Approximate values: calculated results with some random noise added.

Note that the approximate HSE06 peak energy of the highest guest-atom jump for vacancy-assisted diffusion of substitutional scandium on gallium sites in gallium sesquioxide (C2/m, β-phase, q = -3) (remark: r2SCAN's barrier changed by -0.47 eV from the smaller supercell to the larger, so it may not be converged in the cell's size) is 2.1 eV.
The entry for N migration by the vacancy mechanism in HfSiO4 (I41/amd, zircon-type, on O's site, paired with a vacancy of O, charge -1) (remark: At the highest saddle the closed shell isn't the lowest electronic state) records the approximate r2SCAN peak energy of the highest guest-atom jump as about 3.83 eV.
If approximate r2SCAN is used for Se migration by the vacancy mechanism in ZnTe (F-43m, zinc-blende, on Te's site, paired with a vacancy of Te, charge +2), the resulting peak energy of the highest guest-atom jump is about 2.40 eV.
Approximate r2SCAN peak energy of the highest guest-atom jump for vacancy-assisted diffusion of substitutional silicon on zinc sites in zinc telluride (F-43m, zinc-blende, q = 0): about 1.6 eV.
Approximate r2SCAN peak energy of the highest guest-atom jump for vacancy-assisted diffusion of substitutional cadmium on zinc sites in zinc monosulfide (F-43m, zinc-blende, q = -2): about 0.81 eV.
This section concerns S migration by the vacancy mechanism in TaN (P-6m2, WC-type, on N's site, paired with a vacancy of N), whose peak energy of the highest guest-atom jump in approximate r2SCAN is 5.05 eV.
Method: approximate HSE06; property: peak energy of the highest guest-atom jump; structure: vacancy-assisted diffusion of substitutional selenium on silicon sites in elemental silicon (Fd-3m, diamond-cubic, q = 0, unpaired electrons: 2) (remark: If the spin changes on the way, to 0 unpaired electrons, the barrier in r2SCAN could be as low as 2.00 eV; If the spin changes on the way, to 0 unpaired electrons, the barrier in HSE06 could be as low as 2.01 eV); value: 1.4 eV.
